Se19H15FeNO3 in P-1
functional: ML-r2SCAN+rVV10
CBM effective mass: 3 m_e

amorphous As31Sb16Ge10Se28Te15
functional: ML-HSE
remark: a learned potential made the glass
estimated Eg excluding tail states: 1.6 eV